Estimates from a network trained on simulations for real and hypothetical materials:

| Formula | Symmetry | Case | Method | Result |
|---|---|---|---|---|
| Sc2GeS4 | Fd-3m | (111) surface | an ML model of the study of adsorption in HSE06 (starting from r²SCAN+rVV10's structures) | energy of adsorption of CO from the Heyd–Scuseria–Ernzerhof (HSE06) functional -0.59 eV |
| BaRhSn | P213 | (210) surface | ML-RPBE | E_ads(H) from RPBE -0.35 eV |
| (110) cubic Ni2Al3Si surface | Fd-3m | - | ML-RPBE | *OH adsorption energy ΔE from RPBE -1.15 eV |
| (011) orthorhombic LaAgSi2 surface | Cmcm | - | ML-RPBE | *OH adsorption energy ΔE from RPBE -1.24 eV |